Estimated by a model fitted to DFT

| crystal | symmetry | case | theory | remark | result |
|---|---|---|---|---|---|
| sapphire (Al2O3) | - | Br on O's site next to P on O's site | estimated HSE06 | shallow levels aren't counted | +2/+1 thermodynamic level (from VBM) 2.61 eV |
| monoclinic HfO2 | - | Fe on Hf's site next to Nb on Hf's site | estimated HSE06 | - | binding energy with pair and constituents neutral 2.94 eV |
| 4H-SiC | - | single F interstitial paired with Zn at a site normally held by Si at nearest-neighbour distance | ML-estimated HSE06 | shallow levels aren't counted | +1/0 ionization level above the VBM 0.11 eV |
| Hf0.5Zr0.5O2 in hafnia's polar orthorhombic form, with Hf and Zr in alternate (001) planes | - | interstitial Cr atoms with charge +4 | ML-estimated r2SCAN | - | diffusion barrier 2.29 eV |
| wurtzite GaN | - | F_i-Na_i complex | estimated HSE06 | - | binding energy in the neutral charge state 3.37 eV |
| α-quartz SiO2 | - | As_Si substitution next to a Ga atom occupying an O site | surrogate HSE06 | - | association energy for As_Si(+1) + Ga_O(0) → As_Si–Ga_O(+1) 2.71 eV |
| hexagonal BN | - | nearest-neighbour configuration of one C atom in place of a host B atom and the W-on-B substitution | ML-predicted HSE06 | shallow levels aren't counted | +3/+2 transition level relative to the CBM (downward) 4.92 eV |
| diamond cubic Si | Fd-3m | single Cu interstitial as a nearest neighbour of Pt substituting for Si | ML-predicted HSE06 | shallow levels aren't counted | CBM-referenced depth of ε(0/-1) 0.3 eV |